Estimates from a network trained on simulations for materials that may not exist (not simulated directly):

Cu(111) on SnO2(110) (rutile structure) was studied in ML-r2SCAN+rVV10 (remark: this method failed a lab check), where its work of separation equals 1.6 J m-2.
Pb(111) on CaTiO3(001) (orthorhombic perovskite structure) was studied in ML-r2SCAN+rVV10 (remark: this method failed a lab check), where its work of separation equals 0.5 J m-2.
Within ML-r2SCAN+rVV10, the TaN-terminated Ta₂N (−12−11) (ε-Fe2N structure)/Al (001) interface (remark: this method failed a lab check) is found to have a work of separation of 3.2 J m-2.
Al(111) on Pb-ended PbTiO3(100) (tetragonal perovskite structure) was studied in ML-r2SCAN+rVV10 (remark: this method failed a lab check), where its work of separation equals 0.7 J m-2.
Within ML-r2SCAN+rVV10, the LaAlO₃ (10−10) (rhombohedral perovskite structure)/Pt (001) interface (remark: this method failed a lab check) is found to have a work of separation of 1.3 J m-2.
the C-terminated Ti₃AlC (001) (antiperovskite structure)/Ba (110) interface was studied in ML-r2SCAN+rVV10 (remark: this method failed a lab check), where its work of separation equals 1.6 J m-2.
CuZn(110) on VN(110) (rock salt structure) was studied in ML-r2SCAN+rVV10 (remark: this method failed a lab check), where its work of separation equals 2.7 J m-2.
Within ML-r2SCAN+rVV10, the V₂O₅ (001) (shcherbinaite structure)/Rh (001) interface (remark: this method failed a lab check) is found to have a work of separation of 1.2 J m-2.
Within ML-r2SCAN+rVV10, the SrMoO₄ (001) (scheelite structure)/TiN (001) interface (remark: this method failed a lab check) is found to have a work of separation of 0.9 J m-2.
Within ML-r2SCAN+rVV10, the NaTaO₃ (120) (orthorhombic perovskite structure)/Na (110) interface (remark: this method failed a lab check) is found to have a work of separation of 0.7 J m-2.
Within ML-r2SCAN+rVV10, Al(001) on Ta-ended Ta2N(10−11) (ε-Fe2N structure) (remark: this method failed a lab check) is found to have a work of separation of 3.9 J m-2.
the CaF₂ (111) (fluorite structure)/Ba (110) interface was studied in ML-r2SCAN+rVV10 (remark: this method failed a lab check), where its work of separation equals 0.3 J m-2.